compound & space group & functional & result \\
\hline
GaYCu2Se4 & P-3 & ML-r2SCAN & α_V/3 at 300 K 11.3 ppm/K \\
ScAgGa & P-6m2 & ML-r2SCAN, quasi-harmonic to first order & direction-averaged linear expansion coefficient α_L(300 K) computed with the r2SCAN functional 14.4 ppm/K \\